Estimated by a model fitted to DFT

1. monoclinic HfO2 in P21/c, Sn on Hf's site next to interstitial Fe: ML-estimated HSE06 pairing energy (Sn_{Hf}^{×} + Fe_{i}^{•••} ⇌ (Sn_{Hf}–Fe_{i})^{•••}, energy cost of separating the pair) 0.2 eV